Rough figures, taken from calculations and perturbed at random

The vacancy-Mg pair (v_{Ga}–Mg_{Ga}) in gallium nitride was studied in approximate HSE06 (remark: Mg_Ga–v_Ga(-4) may not be converged; Mg_Ga–v_Ga can rearrange into a lower defect), where its E_CBM - E(3-/4-) equals -0.1 eV.

Within approximate HSE06, the Cu-Mg pair (Cuᵢ–Mg_{Hf}) in baddeleyite-type hafnium oxide is found to have a pair binding energy for (Mg_{Hf}–Cuᵢ)²⁺ from Mg_{Hf}⁰ + Cuᵢ²⁺ (isolated defects minus complex) of 0.42 eV.

Within approximate HSE06, the vacancy-N pair (v_{In}–N_{O}) in bixbyite indium oxide is found to have a pair binding energy for (N_{O}–v_{In})⁴⁺ from N_{O}⁴⁺ + v_{In}⁰ (isolated defects minus complex) of 4.46 eV.

Within approximate HSE06, the N-F pair (N_{O}–F_{O}) in IGZO in P2/m (an ordered alloy) is found to have a pair binding energy for (F_{O}–N_{O})⁰ from F_{O}⁺ + N_{O}⁻ (isolated defects minus complex) of 0.26 eV.

Ge on Si's site next to a vacancy of Si in β-Si3N4 in P63/m was studied in approximate HSE06 (remark: Ge_Si–v_Si can rearrange into a lower defect; v_Si can rearrange into a lower defect), where its pair binding energy for (Ge_{Si}–v_{Si})⁰ from Ge_{Si}⁰ + v_{Si}⁰ (isolated defects minus complex) equals 0.31 eV.

An oxygen–hafnium divacancy (v_{O}–v_{Hf}) in hafnium silicate in I4₁/amd was studied in approximate HSE06 (remark: the host may rearrange around v_Hf–v_O(+2)), where its E(2+/0) - E_VBM equals 1.16 eV.

Within approximate HSE06, the Zr-Ca pair (Zr_{Al}–Ca_{Al}) in aluminum nitride is found to have an E(2+/+) - E_VBM of 0.1 eV.

The Y-Y pair (Y_{Zr}–Y_{Zr}) in monoclinic zirconia in P2₁/c was studied in approximate HSE06 (remark: the host may rearrange around Y_Zr–Y_Zr(+2); the host may rearrange around Y_Zr(+1)), where its pair binding energy for (Y_{Zr}–Y_{Zr})²⁺ from Y_{Zr}⁺ + Y_{Zr}⁺ (isolated defects minus complex) equals 0.96 eV.

Within approximate HSE06, Si incorporated on the B sublattice (Si_{B}) in h-boron nitride in P6₃/mmc is found to have an E_CBM - E(+/0) of 2 eV.

Within approximate HSE06, Al on Hf's site next to La on Hf's site in HfZrO4 in Pc (an ordered alloy) (remark: the host may rearrange around Al_Hf–La_Hf(0)) is found to have a pair binding energy for (Al_{Hf}–La_{Hf})⁰ from Al_{Hf}⁰ + La_{Hf}⁰ (isolated defects minus complex) of 1.63 eV.

Within approximate HSE06, the H-C pair (Hᵢ–Cᵢ) in 4H-silicon carbide is found to have a pair binding energy for (Cᵢ–Hᵢ)⁻ from Cᵢ⁰ + Hᵢ⁻ (isolated defects minus complex) of 1.75 eV.

Within approximate HSE06, the vacancy-Sn pair (v_{Ge}–Sn_{Ge}) in zinc-blende SiGe (an ordered alloy) (remark: Sn_Ge–v_Ge(-1) can rearrange into a lower defect; Sn_Ge–v_Ge(-2) can rearrange into a lower defect) is found to have an E(-/2-) - E_VBM of 1.06 eV.

The Ti-Si pair (Ti_{Al}–Si_{Al}) in α-alumina was studied in approximate HSE06 (remark: some electrons of Si_Al(-2) may be the host's own), where its pair binding energy for (Si_{Al}–Ti_{Al})³⁻ from Si_{Al}²⁻ + Ti_{Al}⁻ (isolated defects minus complex) equals -0.24 eV.

Within approximate HSE06, S on O's site next to S on O's site in alpha-quartz SiO2 in P3221 is found to have a pair binding energy for (S_{O}–S_{O})⁺ from S_{O}⁰ + S_{O}⁺ (isolated defects minus complex) of 0.46 eV.

Interstitial Al diffusion in titanium dioxide in I4₁/amd (anatase, q=+3) was studied in approximate HSE06, where its 3D migration barrier equals 1.06 eV.

In on Si's site next to interstitial Ni in diamond cubic Si in Fd-3m was studied in approximate HSE06, where its E(0/-) - E_VBM equals 0.13 eV.

Ga migration by the vacancy mechanism in GeO2 in P42/mnm (rutile, on Ge's site, paired with a vacancy of Ge, charge -5) was studied in approximate r2SCAN (remark: The guest and the vacancy have formal charges of one sign, so they may repel, and be kept together only by the definition), where its barrier to migration in the [1 -1 0] direction equals 2.17 eV.

The vacancy-Sr pair (v_{La}–Sr_{La}) in hexagonal lanthanum oxide was studied in approximate HSE06 (remark: the host may rearrange around Sr_La–v_La(0); the host may rearrange around v_La(0)), where its pair binding energy for neutral defects (isolated defects minus complex) equals 1.48 eV.

Within approximate HSE06, the H-Y pair (Hᵢ–Y_{Ca}) in fluorite calcium fluoride (remark: the host may rearrange around Y_Ca–H_i(-1); the host may rearrange around Y_Ca–H_i(-2)) is found to have an E(-/2-) - E_VBM of 9.59 eV.

Fe on Ga's site next to N on O's site in β-Ga2O3 in C2/m was studied in approximate HSE06 (remark: the host may rearrange around Fe_Ga–N_O(+5); Fe_Ga–N_O(+5) may not be converged), where its pair binding energy for (Fe_{Ga}–N_{O})⁵⁺ from Fe_{Ga}⁺ + N_{O}⁴⁺ (isolated defects minus complex) equals -0.5 eV.

Within approximate r2SCAN, interstitial He diffusion in scandium oxide in Ia-3 (bixbyite, q=0) is found to have a 3D migration barrier of 0.98 eV.

Within approximate HSE06, the B-Al pair (B_{C}–Al_{C}) in diamond (carbon) is found to have a pair binding energy for E_F at midgap (isolated defects minus complex) of -1.81 eV.

The vacancy-Te pair (v_{In}–Te_{As}) in CuAu-type InGaAs₂ (an ordered alloy) was studied in approximate HSE06, where its E(0/-) - E_VBM equals -0.16 eV.

Within approximate HSE06, Se-vacancy-assisted migration of Se-site S in zinc selenide (q=0) is found to have a 3D migration barrier of 2.31 eV.